# Learned estimates of DFT results for real and hypothetical materials (not simulated directly)

ScNiGe3 (Cmmm) was studied in ML-r²SCAN, where its bulk resistivity at room temperature equals 31.9 μΩ·cm.

Zn2Al2PN5 (Pmmn) was studied in ML-r²SCAN, where its B0 equals 199 GPa.

YCo2ZnGa4 (R-3m) was studied in ML-r²SCAN, where its enthalpy of formation equals -0.28 eV/atom.

Ca2HfTe2S2 (I4/mmm) was studied in ML-r²SCAN+rVV10, where its conduction-band effective mass equals 0.31 m_0.

Within ML-r²SCAN+rVV10, As–Te–Se glass (15 at.% As, 79 at.% Te and 6 at.% Se) (remark: a learned potential made the glass) is found to have a Young's modulus of 18.6 GPa.

Within ML-r²SCAN+rVV10 with HSE06 band edges, Sr2ZnN2(001) (I4/mmm) with a ZnGeP2(110) (I-42d) overlayer is found to have a valence band offset (ZnGeP2 relative to Sr2ZnN2) of -0.64 eV.

Within ML-PBEsol, Ba4CaPu4PtO14 (R-3m) is found to have an enthalpy of formation of -2.83 eV/atom.

Within ML-r²SCAN, crystalline IrMo/ZrO2 (remark: a learned potential made the glass) is found to have an unrelaxed work of separation of 2.99 J/m2.

Within ML-r²SCAN+rVV10, quasi-harmonic to first order, Sr7Sb6Ru (Immm) is found to have a direction-averaged linear expansion coefficient αL(300 K) computed with the r2SCAN functional of 13.9 ppm/K.

Within ML-r²SCAN, Sr2Ag6Ga3 (Amm2) is found to have an enthalpy of formation of -0.25 eV/atom.

TaNb2Pb (P4/nmm) was studied in ML-r²SCAN, where its intraband plasma frequency equals 4.19 eV.

Within ML-r²SCAN+rVV10 with HSE06 band edges, C2/m Ni3Sn4(100) on P-4m2 InGaP2(001) [zincblende (100)] (remark: this method failed a lab check) is found to have an n-type Schottky barrier height of 1.01 eV.

Within ML-r²SCAN, a neutral vacancy on the O sublattice in Li7TaO6 (R3) (O-rich) is found to have an E_form of 7.08 eV.

Within an ML model of a dielectric-dependent hybrid + SOC, the Sr0.5Ca0.5HfO3–Ba0.5Ca0.5Sn0.25Ge0.75O3 heterointerface, coherently strained to (001)-oriented Ba0.5Pb0.5Zr0.25Sn0.75O3 (remark: this method failed a lab check) is found to have a valence band offset (Sr0.5Ca0.5HfO3 relative to Ba0.5Ca0.5Sn0.25Ge0.75O3) of -0.35 eV.

Within ML-r²SCAN+rVV10, amorphous Al48Si35Sb17 oxide (remark: a learned potential made the glass) is found to have a Young's modulus of 94 GPa.

the Hf0.7Sr0.3O1.7/4H-SiC interface was studied in ML-r²SCAN with hybrid band edges (remark: a learned potential made the glass; this method failed a lab check), where its conduction band offset (Hf0.7Sr0.3O1.7 relative to 4H-SiC) equals 0.59 eV.

Within ML-r²SCAN, Zr2Co2Ge6Mo3Pd (P3) is found to have an intraband plasma frequency of 1.78 eV.

Within ML-r²SCAN, a (010) slab of Zn2VO3(PO4) (Cm) (from the bulk band edges) is found to have an ionization potential (IP) of 7.46 eV.

Within ML-r²SCAN with hybrid band edges, the Al0.9Si0.1O1.55/GaSb interface (remark: a learned potential made the glass; this method failed a lab check) is found to have a conduction band offset (Al0.9Si0.1O1.55 relative to GaSb) of 2.53 eV.

A (0001) slab of SnSi3 (P-3) was studied in ML-r²SCAN, where its WF equals 4.46 eV.

Within ML-r²SCAN, scandium yttrium oxide glass (Sc0.76Y0.24O1.5) (remark: a learned potential made the glass) is found to have an estimated electronic gap counting tail states of 3.99 eV.

CdSb32O47 (P1) (at 300 K) was studied in ML-r²SCAN, where its isotopically pure κph equals 0.85 W/m·K.

ScBeAl4InSnO12 (P-1) (temperature: 300) was studied in ML-r²SCAN, where its average LTC at room temperature excluding isotope scattering, from r2SCAN Boltzmann transport calculations equals 12.4 W/m·K.

Within ML-HSE06 + SOC, the In0.25Ga0.75As0.1875Sb0.8125–In0.375Al0.3125Ga0.3125As0.875Sb0.125 heterointerface, coherently strained to (001)-oriented In0.375Al0.625As (remark: this method failed a lab check) is found to have a valence band offset (In0.25Ga0.75As0.1875Sb0.8125 relative to In0.375Al0.3125Ga0.3125As0.875Sb0.125) of 0.84 eV.